| compound | space group | system | method | result |
|---|---|---|---|---|
| Bi$_5$GaPd$_4$ | C2/m, monoclinic | (10$\bar{1}$) surface plane | ML-RPBE | RPBE E$_{ad}$(OH) 0.27 eV |
| Mn$_2$Se | P6$_3$/mcm, hexagonal | (11$\bar{2}$2) surface plane | an ML model of the study of adsorption in HSE06+D4 (starting from r²SCAN's structures) | C* adsorption energy ΔE$_{ads}$ (hybrid DFT, HSE06+D4) 3.05 eV |
| Al$_8$Pt$_2$Mn | Immm, orthorhombic | (101) surface plane | ML-RPBE | RPBE E$_{ad}$(CO) -0.84 eV |
| half-Heusler BiPtSc | - | (211) surface plane | ML-RPBE | DFT (RPBE) adsorption energy for S* -1.62 eV |
| NiZn$_3$Mn$_6$O$_{16}$ | P1, triclinic | (10$\bar{1}$) surface plane | an ML model of the study of adsorption in HSE06+D4 (starting from r²SCAN's structures) | S* adsorption energy ΔE$_{ads}$ (hybrid DFT, HSE06+D4) 0.02 eV |
| ScSb$_3$Te$_6$ | C2/c, monoclinic | (11$\bar{1}$) surface plane | ML-RPBE | DFT (RPBE) adsorption energy for N* 1.50 eV |
| In$_2$Hf$_3$ | P4/m, tetragonal | (501) surface plane | ML-DFT (r2SCAN) | adsorption energy E$_{ads}$ of O at the r2SCAN level -3.40 eV |
| Ba$_4$Te$_2$I$_3$ | P$\bar{3}$m1, trigonal | (0001) surface plane | ML-RPBE | DFT (RPBE) adsorption energy for H* 0.46 eV |
| ZnPdMn | Cmmm, orthorhombic | (041) surface plane | ML-RPBE | DFT (RPBE) adsorption energy for H* -0.18 eV |
| Cd$_2$SrK$_2$O$_4$ | C2/m, monoclinic | (001) surface plane | an ML model of the study of adsorption in HSE06+D4 (starting from r²SCAN's structures) | HSE06-D4 adsorption energy of CO -0.71 eV |
| Al$_3$Ba$_2$Si$_2$ | C2/m, monoclinic | (11$\bar{1}$) surface plane | ML-DFT (r2SCAN) | adsorption energy E$_{ads}$ of O at the r2SCAN level -2.21 eV |
| PtAu3 | I4/mmm | (112) surface | ML-DFT (r2SCAN) | r2SCAN E$_{ad}$(NH$_3$) -0.97 eV |
| ZrYGe$_4$ | Amm2, orthorhombic | (001) surface plane | an ML model of the study of adsorption in HSE06 (starting from r²SCAN's structures) | DFT-HSE06 adsorption energy of atomic oxygen -0.59 eV |
| Pd$_5$Ca | P$\bar{6}$2m, hexagonal | (0001) surface plane | ML-RPBE | DFT (RPBE) adsorption energy for H* -0.62 eV |
| HfTiN2 | R-3m | (0001) surface | an ML model of the study of adsorption in HSE06+D4 (starting from r²SCAN's structures) | H* adsorption energy ΔE$_{ads}$ (hybrid DFT, HSE06+D4) -1.34 eV |
| PtTa$_2$ | P2/m, monoclinic | (001) surface plane | ML-BEEF-vdW, on RPBE's structures | energy of adsorption E$_{ad}$ of hydrogen at the BEEF-vdW level -0.34 eV |
| Th10CrGe8Te4 | P21/m | (20-1) surface | ML-RPBE | DFT (RPBE) adsorption energy for H* -0.35 eV |
| Pt$_3$AsTe$_4$ | I$\bar{4}$2m, tetragonal | (102) surface plane | ML-BEEF-vdW, on RPBE's structures | BEEF-vdW adsorption energy of CO -0.77 eV |
| Co$_2$TiBC | Cmcm, orthorhombic | (112) surface plane | ML-DFT (r2SCAN) | adsorption energy E$_{ads}$ of H at the r2SCAN level -0.74 eV |
| Pd$_5$Mg$_2$Y | I4/mmm, tetragonal | (114) surface plane | ML-RPBE | DFT (RPBE) adsorption energy for H* -0.49 eV |
| Ni$_3$La | Cmcm, orthorhombic | (010) surface plane | an ML model of the study of adsorption in HSE06+D4 (starting from r²SCAN's structures) | H* adsorption energy ΔE$_{ads}$ (hybrid DFT, HSE06+D4) -0.91 eV |
| Ni$_6$Zr$_7$Sr$_2$N$_{12}$ | Pm$\bar{3}$m, cubic | (100) surface plane | ML-RPBE | RPBE E$_{ad}$(CO) -1.63 eV |
| AuTa | Pm$\bar{3}$m, cubic | (110) surface plane | ML-DFT (r2SCAN) | r2SCAN E$_{ad}$(OOH) 2.12 eV |
| MnSi2NiPt10 | Pmm2 | (001) surface | ML-RPBE | DFT (RPBE) adsorption energy for O* 1.14 eV |
| Sc$_5$SbTe$_4$ | R$\bar{3}$m, rhombohedral | (11$\bar{2}$0) surface plane | ML-DFT (r2SCAN) | adsorption energy E$_{ads}$ of O at the r2SCAN level -2.89 eV |
| Zr$_6$Y$_2$N$_7$ | Fm$\bar{3}$m, cubic | (100) surface plane | an ML model of the study of adsorption in HSE06+D4 (starting from r²SCAN's structures) | C* adsorption energy ΔE$_{ads}$ (hybrid DFT, HSE06+D4) 0.42 eV |
| Al$_2$CoHf | Pnnm, orthorhombic | (011) surface plane | ML-RPBE | DFT (RPBE) adsorption energy for O* -2.35 eV |
| Hf$_6$ZnN$_3$ | P2$_1$/m, monoclinic | (201) surface plane | ML-RPBE | RPBE E$_{ad}$(CO) -2.59 eV |
| Tb2CuSi2O8 | Cm | (010) surface | an ML model of the study of adsorption in HSE06 (starting from r²SCAN's structures) | adsorption energy E$_{ads}$ of OH calculated with the HSE06 hybrid functional 1.13 eV |
| SnPdCa | Pnma, orthorhombic | (010) surface plane | ML-RPBE | DFT (RPBE) adsorption energy for O* -0.94 eV |
| BeTe | P6$_3$mc, hexagonal | (11$\bar{2}$0) surface plane | ML-DFT (r2SCAN) | adsorption energy E$_{ads}$ of H at the r2SCAN level 1.26 eV |
| Sn$_3$Th | Pm$\bar{3}$m, cubic | (310) surface plane | ML-RPBE | DFT (RPBE) adsorption energy for H* 0.26 eV |